Predictions of a model fitted to DFT:

According to ML-r²SCAN, MgAg$_{2}$Au$_{2}$ (C2/m) has a formation energy per atom of -0.25 eV/atom. According to ML-r²SCAN, CuIn$_{2}$Tl (Cmcm) has a formation energy per atom of 0.05 eV/atom. According to ML-r²SCAN, Pd4Cu4Al (I4mm) has a formation energy per atom of -0.34 eV/atom. At the ML-r2SCAN+rVV10 level, TeO(NO$_{3}$)$_{2}$ (I-42d) shows a formation energy per atom of -0.52 eV/atom. According to ML-r²SCAN, TcSn2O6 (Pbcn) has a formation energy per atom of -1.76 eV/atom. At the ML-GGA-PBEsol level, Ca$_{2}$Pd$_{9}$Bi (P4/mmm) shows a formation energy per atom of -0.41 eV/atom. At the ML-r²SCAN level, LaRh$_{3}$Ta$_{2}$ (Pmc2$_{1}$) shows a formation energy per atom of -0.57 eV/atom. According to ML-r²SCAN, Cd$_{3}$RhBr$_{6}$ (R-3) has a formation energy per atom of -0.77 eV/atom. At the ML-r2SCAN+rVV10 level, Cu$_{2}$ReCl$_{6}$ (P-1) shows a formation energy per atom of -0.79 eV/atom. At the ML-r2SCAN+rVV10 level, Sn$_{7}$Te$_{5}$As$_{2}$S$_{3}$ (P1) shows a formation energy per atom of -0.22 eV/atom. According to ML-r2SCAN+U, ZnSiO$_{3}$ (zinc metasilicate) (C2/c) has a formation energy per atom of -2.53 eV/atom. At the ML-r2SCAN+rVV10 level, RbGaMgSe$_{3}$ (C2/c) shows a formation energy per atom of -1.21 eV/atom.